Estimates for ideal, clean interfaces

Task: estimate the ML-predicted r2SCAN+rVV10 result for Fm-3m Pd(111) on Pmmm KAuO2(001) (remark: this method failed a lab check: work of separation).
Answer: work of separation 0.46 J/m²

Task: estimate the ML-predicted r2SCAN+rVV10 result for tetragonal BaNb$_7$O$_9$(001)/cubic ThRh$_3$(111).
Answer: work of separation 1.75 J/m²

Task: estimate the ML-predicted r2SCAN+rVV10 result for orthorhombic LaRh(001)/cubic Ta(100).
Answer: work of separation 3.45 J/m²

Task: estimate the ML-predicted r2SCAN+rVV10 result for monoclinic Ga$_4$GeO$_8$(001)/cubic InP(110).
Answer: work of separation 0.75 J/m²

Task: estimate the ML-predicted r2SCAN+rVV10 result for Pm-3m HoRh(100) on R-3c AlF3(01-12) (remark: this method failed a lab check: work of separation).
Answer: work of separation 1.28 J/m²

Q: What does ML-predicted r2SCAN+rVV10 give for rhombohedral KPrO$_2$(10-14)/monoclinic GdNbO$_4$(010)?
A: The work of separation is 1.03 J/m².

Q: What does ML-predicted r2SCAN+rVV10 give for tetragonal TaMoN(001)/monoclinic ZnWO$_4$(111) (remark: this method failed a lab check: work of separation)?
A: The work of separation is 1.2 J/m².

Task: estimate the ML-predicted r2SCAN+rVV10 result for cubic GaSb(110)/hexagonal AgAlO$_2$(10-10).
Answer: work of separation 0.81 J/m²

Q: What does ML-predicted r2SCAN+rVV10 give for cubic Co(111)/cubic Pt(110)?
A: The work of separation is 4.19 J/m².

Task: estimate the ML-predicted r2SCAN+rVV10 result for tetragonal SrNb$_4$O$_6$(001)/tetragonal ZrSiO$_4$(110) (remark: this method failed a lab check: work of separation).
Answer: work of separation 1.2 J/m²

Q: What does ML-predicted r2SCAN+rVV10 give for orthorhombic Ag$_3$Sn(100)/cubic Cs$_2$GeF$_6$(111) (remark: this method failed a lab check: work of separation)?
A: The work of separation is 0.26 J/m².

Q: What does ML-predicted r2SCAN+rVV10 give for trigonal Ta$_2$N(10-10)/tetragonal YSi$_2$(001)?
A: The work of separation is 2.97 J/m².

Q: What does ML-predicted r2SCAN+rVV10 give for tetragonal PdHg(111)/cubic Th(100)?
A: The work of separation is 3.24 J/m².

Q: What does ML-predicted r2SCAN+rVV10 give for P-6m2 WC(11-20) on Fm-3m TaN(100)?
A: The work of separation is 3.73 J/m².

Q: What does ML-predicted r2SCAN+rVV10 give for orthorhombic CaSO$_4$(001)/tetragonal ZnF$_2$(100)?
A: The work of separation is 0.71 J/m².

Q: What does ML-predicted r2SCAN+rVV10 give for hexagonal Ru(0001)/hexagonal GaS(0001) (remark: this method failed a lab check: work of separation)?
A: The work of separation is 1.21 J/m².